Estimated by a model fitted to DFT

Ta2Te3 (20-1) [C2/m] deposited on Mo (110) [Im-3m] by surrogate r²SCAN+rVV10 -> ideal work of separation (W_sep) 1.65 J m⁻²
CuAu (110) [P4/mmm] deposited on Ir2P (100) [Fm-3m] by surrogate r²SCAN+rVV10 -> ideal work of separation (W_sep) 3.54 J m⁻²
ZnSe (111)B [F-43m] deposited on Ba2NF (01-12) [R-3m] by surrogate r²SCAN+rVV10 -> ideal work of separation (W_sep) 1.49 J m⁻²
I4/m Ti5Se4(100) on P63/mmc NiAs(10-10) by surrogate r²SCAN+rVV10 -> ideal work of separation (W_sep) 1.34 J m⁻²
Sr2NBr (10-14) [R-3m] deposited on BAs (110) [F-43m] by surrogate r²SCAN+rVV10 -> ideal work of separation (W_sep) 0.53 J m⁻²
Imm2 Cu2SnTe3(101) on Fm-3m Ir(111) by surrogate r²SCAN+rVV10 -> ideal work of separation (W_sep) 2.34 J m⁻²
Fm-3m ZrC(100) on Pm-3n V3Sn(100) by surrogate r²SCAN+rVV10 -> ideal work of separation (W_sep) 3.51 J m⁻²
Fm-3m Ir(100) on P-6m2 MoC(10-10) by surrogate r²SCAN+rVV10 -> ideal work of separation (W_sep) 5.48 J m⁻²
Al (100) [Fm-3m] deposited on TaB (111) [Cmcm] by surrogate r²SCAN+rVV10 -> ideal work of separation (W_sep) 3.56 J m⁻²
BaTe2 (100) [I4/mcm] deposited on ZnV2O6 (10-1) [C2/m] by surrogate r²SCAN+rVV10 -> ideal work of separation (W_sep) 0.67 J m⁻²
BaTiO3 (11-20) [R3m] deposited on CuScO2 (11-22) [P63/mmc] by surrogate r²SCAN+rVV10 -> ideal work of separation (W_sep) 1.75 J m⁻²
TiN (100) [Fm-3m] deposited on Hf3AlN (021) [Cmcm] by surrogate r²SCAN+rVV10 -> ideal work of separation (W_sep) 2.72 J m⁻²
Fd-3m LaRu2(111) on P6/mmm ThNi2(10-10) by surrogate r²SCAN+rVV10 -> ideal work of separation (W_sep) 3.58 J m⁻²
Cmcm BaPd(010) on I41md NbAs(101) by surrogate r²SCAN+rVV10 -> ideal work of separation (W_sep) 1.67 J m⁻²
Sr3SnO (100) [Pm-3m] deposited on PrMg2 (110) [Fd-3m] by surrogate r²SCAN+rVV10 -> ideal work of separation (W_sep) 1.43 J m⁻²
Zn (0001) [P63/mmc] deposited on TiB2 (10-12) [P6/mmm] by surrogate r²SCAN+rVV10 -> ideal work of separation (W_sep) 2.64 J m⁻²
Ta2C (01-11) [P-3m1] deposited on Pd4S (100) [P-421c] by surrogate r²SCAN+rVV10 -> ideal work of separation (W_sep) 3.95 J m⁻²
SrCaSi (001) [Pnma] deposited on Sc2O2S (0001) [P63/mmc] by surrogate r²SCAN+rVV10 -> ideal work of separation (W_sep) 0.76 J m⁻²
P63/mmc Mo2GaC(0001) on I4/mmm Pr2O2Te(101) by surrogate r²SCAN+rVV10 (remark: this method failed a lab check: work of separation) -> ideal work of separation (W_sep) 1.73 J m⁻²
NbAs2 (001) [C2/m] deposited on Sc2C (01-11) [P-3m1] by surrogate r²SCAN+rVV10 -> ideal work of separation (W_sep) 2.94 J m⁻²
NbRh3 (110) [Pm-3m] deposited on YMg (110) [Pm-3m] by surrogate r²SCAN+rVV10 -> ideal work of separation (W_sep) 4.51 J m⁻²
TiC (100) [Fm-3m] deposited on TiSe2 (0001) [P-3m1] by surrogate r²SCAN+rVV10 -> ideal work of separation (W_sep) 0.68 J m⁻²
Im-3m Fe(111) on Pmmn Ag3Sn(100) by surrogate r²SCAN+rVV10 -> ideal work of separation (W_sep) 2.59 J m⁻²
Pm-3m MgAu(110) on P21/c La2SiO5(010) by surrogate r²SCAN+rVV10 (remark: this method failed a lab check: work of separation) -> ideal work of separation (W_sep) 0.91 J m⁻²
YGe (001) [Cmcm] deposited on MgGeN2 (100) [Pna21] by surrogate r²SCAN+rVV10 (remark: this method failed a lab check: work of separation) -> ideal work of separation (W_sep) 2.36 J m⁻²
FePt (101) [P4/mmm] deposited on Y4C5 (100) [Pbam] by surrogate r²SCAN+rVV10 -> ideal work of separation (W_sep) 2.01 J m⁻²
P6/mmm ThNi2(10-10) on P63mc ZnS(10-10) by surrogate r²SCAN+rVV10 (remark: this method failed a lab check: work of separation) -> ideal work of separation (W_sep) 2.04 J m⁻²
P63/mmc Ru(10-11) on R-3m B13C2(0001) by surrogate r²SCAN+rVV10 -> ideal work of separation (W_sep) 4.89 J m⁻²
YPt2 (100) [Fd-3m] deposited on WO3 (001) [P4/nmm] by surrogate r²SCAN+rVV10 (remark: this method failed a lab check: work of separation) -> ideal work of separation (W_sep) 2.89 J m⁻²
Ti (0001)–Ti-terminated tetragonal perovskite-structured PbTiO3 (100) interface by surrogate r²SCAN+rVV10 (remark: this method failed a lab check: a work of adhesion's change between two substrates) -> separation work 3.56 J m⁻²
In (110) [I4/mmm] deposited on CaHBr (001) [P4/nmm] by surrogate r²SCAN+rVV10 (remark: this method failed a lab check: work of separation) -> ideal work of separation (W_sep) 0.22 J m⁻²
Nb (110) [Im-3m] deposited on LaRh (001) [Cmcm] by surrogate r²SCAN+rVV10 -> ideal work of separation (W_sep) 2.9 J m⁻²